{"formula": "triclinic Lu2(C2O4)(HPO3)2·4H2O", "sg": "P-1, No. 2", "xc": "ML-HSE06", "high-frequency dielectric constant": 2.48}
{"formula": "orthorhombic NbPtGe", "sg": "Pnma, No. 62", "xc": "ML-PBEsol", "estimated band gap [eV]": 0.00}
{"formula": "hexagonal Lu3AlC2(10-12) surface", "sg": "P63/mmc, No. 194", "xc": "an ML model of the study of adsorption in HSE06 (starting from r2SCAN's structures)", "adsorption energy E_ads of H at the HSE06 level [eV]": -1.20}
{"formula": "hexagonal YGaBN3", "sg": "P63mc, No. 186", "case": "C_N", "xc": "an ML model of the study of a defect (r2SCAN, against HSE06's band edges)", "remark": "further charges may be stable", "defect formation enthalpy at mid-gap EF under the growth conditions most favourable to the defect [eV]": 1.56}
{"formula": "tetragonal Ca4ZnO(111) surface", "sg": "P4/nmm, No. 129", "xc": "ML-r2SCAN", "workfunction [eV]": 2.91}
{"formula": "orthorhombic La12Cu2Ge10Au3", "sg": "Pnma, No. 62", "xc": "ML-HSE06", "estimated band gap [eV]": 0.00}
{"formula": "hexagonal Sc2HfCO2(0001) surface", "sg": "P63/mmc, No. 194", "xc": "ML-r2SCAN", "specific surface energy [J/m^2]": 1.45}
{"formula": "orthorhombic Lu2SnS5", "sg": "Imm2, No. 44", "case": "temperature: 300", "xc": "ML-r2SCAN", "isotropic average of the lattice thermal conductivity tensor at 300 K without isotopic disorder (phonon Boltzmann equation, r2SCAN meta-GGA) [W/(m K)]": 5.1}
{"formula": "Rh", "sg": "Fm-3m", "case": "dilute Nb solute", "xc": "ML-r2SCAN", "solution energy E_sol (elemental solute reference) [eV]": -2.01}
{"formula": "amorphous Y0.59Mg0.41O1.3", "xc": "ML-r2SCAN", "remark": "a learned potential made the glass", "formation energy per atom [eV/atom]": -3.24}
{"formula": "rhombohedral Y8Sn3AsTe4", "sg": "R-3m, No. 166", "xc": "ML-r2SCAN+rVV10", "estimated band gap [eV]": 0.00}
{"formula": "technetium in copper at 850 K", "xc": "ML-r2SCAN", "grain-boundary segregation free energy ΔG_seg [eV]": -0.29}
{"formula": "Pnma beryllium aluminate (100) covered by P-4m2 AlInP2(112) [zincblende (110)]", "xc": "ML-r2SCAN+rVV10 with HSE06 band edges", "Ev(AlInP2) - Ev(BeAl2O4) [eV]": 2.63}
{"formula": "Ba3Nb2Ge2Se5S9", "sg": "Amm2", "xc": "ML-r2SCAN", "estimated band gap [eV]": 1.24}
{"formula": "rhombohedral Pb2SSe(0001) surface", "sg": "R-3m, No. 166", "xc": "ML-r2SCAN", "specific surface energy [J/m^2]": 0.31}
{"formula": "orthorhombic MgMnAlSi2Tc", "sg": "Cmme, No. 67", "xc": "ML-r2SCAN", "estimated band gap [eV]": 0.00}
{"formula": "orthorhombic Na2HgSiSe4(010) surface", "sg": "Fmm2, No. 42", "xc": "ML-r2SCAN", "IP [eV]": 5.28}
{"formula": "Mo3Ta/amorphous zirconia, with 7 O/nm² at the interface", "xc": "ML-r2SCAN", "remark": "a learned potential made the glass", "W_sep (unrelaxed) [J/m^2]": 2.98}
{"formula": "trigonal BaLi2SiTe3S", "sg": "P-3m1, No. 164", "xc": "ML-HSE06", "high-frequency dielectric constant": 5.36}
{"formula": "AlGaAs2(001) covered by vanadium nitride", "xc": "ML-r2SCAN", "interfacial energy [J/m^2]": 0.76}
{"formula": "amorphous Al0.57Ti0.32Hf0.11O1.72", "xc": "ML-r2SCAN+rVV10", "remark": "a learned potential made the glass", "dens. [g/cm^3]": 4.33}
{"formula": "orthorhombic AuIn2Te(110) surface", "sg": "Pmn21, No. 31", "xc": "ML-r2SCAN", "specific surface energy [J/m^2]": 0.35}
{"formula": "hexagonal AlSb", "sg": "P63mc, No. 186", "case": "Sb_i", "xc": "ML-r2SCAN+rVV10 with HSE06 band edges", "remark": "further charges may be stable", "(-/0) thermodynamic transition level above the valence band edge [eV]": 0.76}
{"formula": "gallium arsenide (001) covered by Pt7Cu", "xc": "ML-r2SCAN", "interfacial energy [J/m^2]": -0.18}
{"formula": "P63/mmc Ti(0001) on R-3m NaLuS2(0001), fit 3", "xc": "ML-r2SCAN+rVV10 with HSE06 band edges", "remark": "this method failed a lab check", "electron barrier height [eV]": 2.11}
{"formula": "ZrB12 on AlGaN2(10-10)", "xc": "ML-r2SCAN with HSE06 band edges", "remark": "this method failed a lab check", "electron barrier height [eV]": 1.49}
{"formula": "interface of Hg0.5625Zn0.4375Se with AlAs0.375Sb0.625 grown on GaAs(110)", "xc": "ML-HSE06 + spin-orbit coupling", "remark": "this method failed a lab check", "Ev(Hg0.5625Zn0.4375Se) - Ev(AlAs0.375Sb0.625) [eV]": -0.69}
{"formula": "tetragonal HfNbRu2", "sg": "P4/mmm, No. 123", "xc": "ML-r2SCAN", "B0 [GPa]": 227}
{"formula": "rhombohedral Cs2Zr(BO3)2", "sg": "R-3m, No. 166", "xc": "ML-r2SCAN", "hole effective mass mh* [m0]": 2.00}
{"formula": "amorphous Si43H40Mo11N6 at 2.156 g/cm³", "xc": "ML-r2SCAN+rVV10", "remark": "a learned potential made the glass", "Young's modulus E [GPa]": 91}
{"formula": "interface of germanium with Si0.40625Ge0.53125Sn0.0625 grown on Si(110)", "xc": "ML-HSE06 + spin-orbit coupling", "remark": "this method failed a lab check", "Ec(Si0.40625Ge0.53125Sn0.0625) - Ec(Ge) [eV]": -0.18}
{"formula": "amorphous Hf0.64Ta0.21Si0.15O2.1", "xc": "ML-r2SCAN+rVV10", "remark": "a learned potential made the glass", "Young's modulus E [GPa]": 120}